Machine-learning estimates, not calculations

Calculations on a Ge–Mn defect pair (Ge(Si)–Mnᵢ) in silicon (Si) with ML-predicted HSE yield a binding energy (positive if they attract) (Ge_Si(0) + Mn_i(+1) → Ge_Si–Mn_i(+1)) of 0.05 eV.

With ML-r²SCAN, we obtain for diffusion of interstitial Ta in cadmium telluride (CdTe) (q = +4) a migration barrier of 1.42 eV.

With ML-estimated HSE, we obtain for a complex of a substitutional Y impurity at the Ca site and vanadium at an interstitial site in calcium fluoride (CaF₂) [Fm3̄m, cubic] (remark: shallow levels aren't counted) a transition level above valence band (+2/+1) of 6.79 eV.

Calculations on a Cu–N defect pair (Cu(W)–Nᵢ) in 2H-tungsten disulfide with ML-estimated HSE yield a binding energy (positive if they attract) (Cu_W(-1) + N_i(+1) → Cu_W–N_i(0)) of 1.34 eV.

Calculations on B on Ge's site next to Sr on Ge's site in zinc-blende SiGe [F-43m] (an ordered alloy) with ML-estimated HSE yield a binding energy (positive if they attract) (Fermi level at the valence band's top) of 0.93 eV.

Calculations on an I–Fe defect pair (I(O)–Feᵢ) in monoclinic hafnium oxide with ML-predicted HSE yield a binding energy (positive if they attract) (I_O(+1) + Fe_i(0) → I_O–Fe_i(+1)) of 0.44 eV.

With ML-estimated r²SCAN, we obtain for vacancy-assisted diffusion of substitutional I on C sites in 4H-silicon carbide [P6₃mc, hexagonal] (q = -1) a migration barrier of 4.26 eV.

With ML-r²SCAN, we obtain for Ru migration by the interstitial mechanism in Ge [Fd-3m] (diamond-cubic, charge +2) a migration barrier of 0.84 eV.

With ML-HSE, we obtain for a vacancy on the tellurium sublattice paired with boron substituting for zinc in ZnTe (zinc telluride) (remark: shallow levels aren't counted) a transition level above valence band (+1/-1) of 1.93 eV.

With ML-estimated HSE, we obtain for diffusion of interstitial vanadium in cuprite cuprous oxide [Pn3̄m, cubic] (q = +3) a migration barrier of 0.66 eV.

Calculations on As on Ga's site next to Si on Zn's site in InGaZnO4 [P2/m] (an ordered alloy) with ML-estimated HSE yield a binding energy (positive if they attract) (As_Ga(0) + Si_Zn(+2) → As_Ga–Si_Zn(+2)) of 0.2 eV.

With ML-estimated r²SCAN, we obtain for diffusion of interstitial B in niobium (Nb) a migration barrier of 0.94 eV.

With ML-HSE, we obtain for a Ta–Cu defect pair (Ta(Hf)–Cuᵢ) in HZO (HfZrO₄) [Pc, monoclinic] (an ordered alloy) a binding energy (positive if they attract) (Ta_Hf(-3) + Cu_i(-1) → Ta_Hf–Cu_i(-4)) of 0.52 eV.

Calculations on a Ca–P defect pair (CaSi–PSi) in sinoite (disilicon dinitride oxide) with estimated HSE (remark: shallow levels aren't counted) yield a transition level above valence band (+1/0) of 1.04 eV.

Calculations on an As–Cl defect pair (As(O)–Clᵢ) in alpha-alumina with surrogate HSE yield a binding energy (positive if they attract) (As_O(+2) + Cl_i(+1) → As_O–Cl_i(+3)) of 0.81 eV.

Calculations on an As–Hf defect pair (AsO–HfGa) in beta-gallium oxide with ML-HSE (remark: shallow levels aren't counted) yield a transition level above valence band (+4/+2) of 1.3 eV.